# A fitted model's guesses for real and hypothetical materials

ML-r2SCAN+rVV10 with HSE06 band edges predicts that magnesium fluoride (101) (P4₂/mnm) with a LuMg(111) (Pm-3m) overlayer (remark: this method failed a lab check) has a Schottky barrier to the conduction band of 1.88 eV.
ML-r2SCAN, without spin-orbit coupling, over all directions gives ordered Mg₀.₅Hg₀.₂₅Zn₀.₂₅S [I-42m] a m_e* of 0.243 m_0.
ML-HSE06 with spin–orbit coupling gives an In₀.₄₃₇₅Al₀.₅₆₂₅As₀.₈₁₂₅P₀.₁₈₇₅/Hg₀.₅₆₂₅Zn₀.₄₃₇₅S₀.₈₁₂₅Te₀.₁₈₇₅ heterostructure (substrate: ZnS₀.₃₇₅Te₀.₆₂₅(110)) (remark: this method failed a lab check) a ΔE_c (Hg₀.₅₆₂₅Zn₀.₄₃₇₅S₀.₈₁₂₅Te₀.₁₈₇₅ relative to In₀.₄₃₇₅Al₀.₅₆₂₅As₀.₈₁₂₅P₀.₁₈₇₅) of -0.98 eV.
ML-r2SCAN gives a (0 1 0) slab of titanium tin nitride (Ti₂SnN) [Cmcm] a work function Φ of 4.77 eV.